ML estimates for possibly hypothetical materials

Compound & Symmetry & System & Theory & Remark & Result \\
\hline
In6TeO12 & R-3 & Bi on O's site, in the growth that favours it most & ML-r2SCAN with HSE06 band edges & further charges may be stable & formation energy with Fermi level in mid gap 3.10 eV \\
Ba2SrTeO6 & R-3 & lanthanum on the strontium site (La_Sr), in the growth that favours it most & ML-r2SCAN with HSE06 band edges & further charges may be stable & formation energy with Fermi level in mid gap -0.25 eV \\
SiB3 & Imma & aluminum on the silicon site (Al_Si) & an ML model of the study of a defect (r2SCAN, against HSE06's band edges) & further charges may be stable & defect's formation energy in mid-gap, under the growth that favours it 1.19 eV \\
Sn3GeO8 & Immm & nitrogen on the oxygen site (N_O), in the growth that favours it most & ML-r2SCAN with HSE06 band edges & further charges may be stable & formation energy with Fermi level in mid gap 2.65 eV \\
NiSi64 & R-3m & lithium on the nickel site (Li_Ni) & an ML model of the study of a defect (r2SCAN, against HSE06's band edges) & further charges may be stable & defect's formation energy in mid-gap, under the growth that favours it 0.66 eV \\
TbErAg2S4 & Cmm2 & phosphorus on the sulfur site (P_S), in the growth that favours it most & ML-r2SCAN with HSE06 band edges & further charges may be stable & formation energy with Fermi level in mid gap 1.83 eV \\
Bi7Ta3O18 & P1 & chlorine on the oxygen site (Cl_O), in the growth that favours it most & ML-r2SCAN with HSE06 band edges & further charges may be stable & formation energy with Fermi level in mid gap 1.71 eV \\
NaSrSb & Pnma & hydrogen at an interstitial site (H_i), in the growth that favours it most & ML-r2SCAN+rVV10 with HSE06 band edges & further charges may be stable & formation energy with Fermi level in mid gap 1.23 eV \\
Zn2P2O7 & C2/c & sulfur at an interstitial site (S_i), in the growth that favours it most & ML-r2SCAN with HSE06 band edges & further charges may be stable & formation energy with Fermi level in mid gap 3.68 eV \\
SrB2O4 & Pnma & samarium on the strontium site (Sm_Sr) & an ML model of the study of a defect (r2SCAN, against HSE06's band edges, with one trapped carrier's self-interaction removed) & further charges may be stable & defect's formation energy in mid-gap, under the growth that favours it -0.29 eV \\
Mg2SiO4 & Imma & P on Si's site & an ML model of the study of a defect (r2SCAN, against HSE06's band edges) & further charges may be stable & defect's formation energy in mid-gap, under the growth that favours it 0.93 eV \\
MgZnNiHgS4 & P-1 & magnesium self-interstitial (Mg_i), in the growth that favours it most & ML-r2SCAN+rVV10 with HSE06 band edges & further charges may be stable & formation energy with Fermi level in mid gap 2.08 eV \\
AgHg2AlS4 & I-42m & cobalt at an interstitial site (Co_i) & an ML model of the study of a defect (r2SCAN, against HSE06's band edges) & further charges may be stable & defect's formation energy in mid-gap, under the growth that favours it 0.85 eV \\
Hg2GaSbO6 & I4/m & gallium-on-mercury antisite defect (Ga_Hg), in the growth that favours it most & ML-r2SCAN with HSE06 band edges & further charges may be stable & formation energy with Fermi level in mid gap -0.23 eV \\
Al2SnO5 & Cmcm & oxygen self-interstitial (O_i) & an ML model of the study of a defect (r2SCAN, against HSE06's band edges) & further charges may be stable & defect's formation energy in mid-gap, under the growth that favours it 2.83 eV \\
Y2ZnS4 & Pnma & vanadium on the yttrium site, in the growth that favours it most & ML-r2SCAN with HSE06 band edges & further charges may be stable & formation energy with Fermi level in mid gap 0.84 eV \\
AsS2 & P2_1 & nitrogen on the sulfur site (N_S), in the growth that favours it most & ML-r2SCAN+rVV10 with HSE06 band edges & further charges may be stable & formation energy with Fermi level in mid gap 2.89 eV \\
SrCa2O3 & P-3m1 & sulfur at an interstitial site (S_i) & an ML model of the study of a defect (r2SCAN, against HSE06's band edges) & further charges may be stable & defect's formation energy in mid-gap, under the growth that favours it 4.36 eV \\
MgZnSi2P4 & I-4 & neodymium on the magnesium site (Nd_Mg), in the growth that favours it most & ML-r2SCAN with HSE06 band edges & further charges may be stable & formation energy with Fermi level in mid gap 1.93 eV \\
Mg5Zn4O9 & P-3m1 & zinc self-interstitial (Zn_i), in the growth that favours it most & ML-r2SCAN with HSE06 band edges & further charges may be stable & formation energy with Fermi level in mid gap 3.43 eV \\
CdGeAs2 & I-42d & hydrogen at an interstitial site (H_i) & an ML model of the study of a defect (r2SCAN, against HSE06's band edges) & further charges may be stable & defect's formation energy in mid-gap, under the growth that favours it 1.31 eV \\
AgMg2InTe4 & I-42m & phosphorus on the tellurium site (P_Te), in the growth that favours it most & ML-r2SCAN+rVV10 with HSE06 band edges & further charges may be stable & formation energy with Fermi level in mid gap 1.08 eV \\
Bi2O2(SO4) & C2/c & phosphorus at an interstitial site (P_i) & an ML model of the study of a defect (r2SCAN, against HSE06's band edges) & further charges may be stable & defect's formation energy in mid-gap, under the growth that favours it 4.06 eV \\
Cu2CdGeSe2S2 & C2 & antimony on the germanium site (Sb_Ge), in the growth that favours it most & ML-r2SCAN with HSE06 band edges & further charges may be stable & formation energy with Fermi level in mid gap 1.20 eV \\